Machine-learning estimates for materials that may not exist (not calculations):

1. HfZrCIn [P6̄m2]: ML-DFT-r2SCAN free-carrier plasma frequency 3.80 eV
2. Ti₂V₃B₄ [C2/m]: ML-DFT-r2SCAN free-carrier plasma frequency 3.29 eV
3. NiAgIn₄ [P4/mmm]: ML-DFT-r2SCAN free-carrier plasma frequency 7.03 eV
4. HfNb₂Se₆ [C222]: ML-DFT-r2SCAN free-carrier plasma frequency 2.06 eV
5. Sc₃PdN [Cmcm]: ML-DFT-r2SCAN free-carrier plasma frequency 2.54 eV
6. Ho42Ta2Al7Cu14Mo3 [P-6m2]: ML-r2SCAN, from the Fermi surface mean plasma energy ħω_p 1.41 eV
7. InSbPd5O [P2/m]: ML-DFT-r2SCAN free-carrier plasma frequency 3.43 eV
8. RbY₃ScRuRhAu₄ [P4mm]: ML-DFT-r2SCAN free-carrier plasma frequency 3.73 eV
9. Ca6Ge2Si [P21/c]: ML-r2SCAN+rVV10 free-carrier plasma frequency 0.69 eV
10. Y₃In₃GeRhW [P1]: ML-DFT-r2SCAN free-carrier plasma frequency 2.30 eV
11. Sr₁₂MgAg₆Rh₃ [Cm]: ML-DFT-r2SCAN free-carrier plasma frequency 2.05 eV
12. PuZr₂P₄ [Immm]: ML-DFT-r2SCAN free-carrier plasma frequency 1.95 eV
13. Ca₆Zn₃Ni₄As₇ [Pm]: ML-DFT-r2SCAN free-carrier plasma frequency 2.10 eV
14. Y₆TaGa₈Ni₈ [Amm2]: ML-DFT-r2SCAN free-carrier plasma frequency 2.61 eV
15. YRu2Sb2P [P4/mmm]: ML-DFT-r2SCAN free-carrier plasma frequency 3.99 eV
16. Ba3Sr4MgTa4W2 [R-3m]: ML-DFT-r2SCAN free-carrier plasma frequency 2.21 eV
17. Ti₃Ni₂Zn [P4/mmm]: ML-DFT-r2SCAN free-carrier plasma frequency 3.67 eV
18. Er₄HfAl₅Si₇ [C2/m]: ML-DFT-r2SCAN free-carrier plasma frequency 3.66 eV
19. BaMg₄La₉ [I4/mcm]: ML-DFT-r2SCAN free-carrier plasma frequency 1.77 eV
20. IrPt₇Si₄ [P4̄3m]: ML-DFT-r2SCAN free-carrier plasma frequency 4.64 eV
21. SrIn₂Cu₂ [I4/mmm]: ML-DFT-r2SCAN free-carrier plasma frequency 6.09 eV
22. CaSnPd4Pt4 [P4mm]: ML-DFT-r2SCAN free-carrier plasma frequency 4.24 eV
23. La₃Au₄Ga₂ [C2/m]: ML-DFT-r2SCAN free-carrier plasma frequency 3.44 eV
24. La₂Au₄AlGe₃ [P4̄m2]: ML-DFT-r2SCAN free-carrier plasma frequency 4.33 eV
25. LaMg₅Ag₂ [Immm]: ML-DFT-r2SCAN free-carrier plasma frequency 5.06 eV
26. AuAg₂Zn₄ [Cmmm]: ML-DFT-r2SCAN free-carrier plasma frequency 7.05 eV
27. YGaTe [P3m1]: ML-r2SCAN+rVV10 free-carrier plasma frequency 1.91 eV
28. Ca₂MgCu₈ [P4/mmm]: ML-DFT-r2SCAN free-carrier plasma frequency 5.66 eV
29. Ta₇Rh₂₃Pt₁₀ [P6̄m2]: ML-DFT-r2SCAN free-carrier plasma frequency 2.97 eV
30. CaCo₄Sn₄Ge₂ [I4̄2m]: ML-DFT-r2SCAN free-carrier plasma frequency 2.52 eV
31. Cu₄Si₅AsPt₂ [P2/m]: ML-DFT-r2SCAN Drude plasma frequency calculated with r2SCAN 4.45 eV
32. La₅Ge₃ [P6₃/mcm]: ML-DFT-r2SCAN free-carrier plasma frequency 1.67 eV